Approximate values from a learned model for possibly hypothetical materials

ML-r²SCAN with hybrid band edges gives amorphous Si0.6Zr0.4O2 on 3C-SiC (remark: a learned potential made the glass; this method failed a lab check) an electron barrier of 2.81 eV.

ML-r²SCAN with hybrid band edges predicts that an a-P0.9Ti0.1O2.45/InGaAs2 gate stack (remark: a learned potential made the glass; this method failed a lab check) has an electron barrier of 3.55 eV.

ML-r²SCAN with hybrid band edges gives an a-Sc0.9Ta0.1O1.6/Ge gate stack (remark: a learned potential made the glass; this method failed a lab check) an electron barrier of 2.56 eV.

ML-r²SCAN with hybrid band edges gives an a-Hf0.5Si0.5O1.45N0.36/GaN gate stack (remark: a learned potential made the glass; this method failed a lab check) an electron barrier of 2.38 eV.

ML-r²SCAN with hybrid band edges predicts that amorphous Ti0.6Be0.4O0.97N0.42 on 4H-SiC (remark: a learned potential made the glass; this method failed a lab check) has an electron barrier of -0.66 eV.

ML-r²SCAN with hybrid band edges gives amorphous Ti0.7Ta0.3Po1.56N0.39 on GaN (remark: a learned potential made the glass; this method failed a lab check) an electron barrier of 0.72 eV.

ML-r²SCAN with hybrid band edges gives an a-Nb2O5/Si3Ge gate stack (remark: a learned potential made the glass; this method failed a lab check) an electron barrier of 0.30 eV.

ML-r²SCAN with hybrid band edges gives an a-Ti0.9Ta0.1O2.05/4H-SiC gate stack (remark: a learned potential made the glass; this method failed a lab check) an electron barrier of -0.34 eV.

ML-r²SCAN with hybrid band edges gives amorphous Sc0.8Si0.2O1.6 on 3C-SiC (remark: a learned potential made the glass; this method failed a lab check) an electron barrier of 2.82 eV.

ML-r²SCAN with hybrid band edges gives an a-Ta0.6Zn0.4O1.63N0.18/InP gate stack (remark: a learned potential made the glass; this method failed a lab check) an electron barrier of 1.96 eV.

ML-r²SCAN with hybrid band edges predicts that an a-Hf2Nd2O7/GaN gate stack (remark: a learned potential made the glass; this method failed a lab check; 4f levels left out) has an electron barrier of 1.72 eV.

ML-r²SCAN with hybrid band edges predicts that an a-Sn0.6Hf0.4O2/AlGaAs2 gate stack (remark: a learned potential made the glass; this method failed a lab check) has an electron barrier of -0.77 eV.